Surrogate-model predictions for real and hypothetical materials (not first-principles results):

Calculations on the Ru-Rh compound RuRh7 in Fm-3m, no. 225 with ML-r²SCAN yield a bulk modulus of elasticity of 292 GPa.
Calculations on the Ca-La-Al-Cu compound Ca2La6Al4Cu23 in Fmmm, no. 69 with ML-r²SCAN yield a reflectance at 633 nm of 65.4 %.